Surrogate-model predictions

According to estimated r2SCAN+rVV10, hexagonal zinc(0001) on monoclinic magnesium metavanadate (001) (remark: this method failed a lab check: work of separation) has a work of separation per unit area of 0.49 J/m².

According to estimated r2SCAN+rVV10, orthorhombic platinum monogermanide (011) on indium monoselenide (0001) (P-6m2) (remark: this method failed a lab check: work of separation) has a work of separation per unit area of 0.35 J/m².

According to estimated r2SCAN+rVV10, hexagonal terbium(0001) on hexagonal gallium(II) sulfide (0001) (remark: this method failed a lab check: work of separation) has a work of separation per unit area of 2.43 J/m².

At the estimated r2SCAN+rVV10 level, orthorhombic nickel germanide (011) on tetragonal SmSF(001) (remark: this method failed a lab check: work of separation) shows a work of separation per unit area of 0.87 J/m².

At the estimated r2SCAN+rVV10 level, orthorhombic Ru2Si(010) on NaTl-type LiGa(110) shows a work of separation per unit area of 3.04 J/m².

According to estimated r2SCAN+rVV10, hexagonal LaZn5(11-21) on hexagonal ruthenium(10-10) has a work of separation per unit area of 3.82 J/m².

At the estimated r2SCAN+rVV10 level, P42/mnm MgSb2O6(101) on P212121 Ag2GeO3(010) shows a work of separation per unit area of 1.56 J/m².

At the estimated r2SCAN+rVV10 level, cubic barium stannate (100) on cubic copper(I) iodide (110) shows a work of separation per unit area of 0.67 J/m².

According to estimated r2SCAN+rVV10, Fd-3m YRh2(110) on Fm-3m RbI(110) (remark: this method failed a lab check: work of separation) has a work of separation per unit area of 0.8 J/m².

According to estimated r2SCAN+rVV10, trigonal silicon ditelluride (10-10) on trigonal germanium dioxide (10-11) (remark: this method failed a lab check: work of separation) has a work of separation per unit area of 0.95 J/m².

At the estimated r2SCAN+rVV10 level, Cmcm NiB(010) on Pm-3m LuPd(111) shows a work of separation per unit area of 3.04 J/m².

According to estimated r2SCAN+rVV10, Cmcm VB(001) on C2/m Ni3Sn4(001) has a work of separation per unit area of 3.2 J/m².

According to estimated r2SCAN+rVV10, indium monoselenide (0001) (P6_3/mmc) on cubic carbon(111) has a work of separation per unit area of 0.8 J/m².

At the estimated r2SCAN+rVV10 level, P63/mmc Hf(10-11) on Fm-3m NaCl(100) (remark: this method failed a lab check: work of separation) shows a work of separation per unit area of 0.55 J/m².

At the estimated r2SCAN+rVV10 level, cubic tin telluride (111) on silica(100) (P4_32_12) shows a work of separation per unit area of 2.05 J/m².

At the estimated r2SCAN+rVV10 level, cubic tantalum carbide (100) on hexagonal magnesium(10-10) shows a work of separation per unit area of 1.55 J/m².